Predictions of a model fitted to DFT for known or invented materials (not simulated directly):

Formula  Functional  Remark  Conduction band offset (Y0.9Zn0.1O1.45 relative to GaAs) [eV]
amorphous Y0.9Zn0.1O1.45 on GaAs  ML-r2SCAN with hybrid band edges  a learned potential made the glass; this method failed a lab check  1.58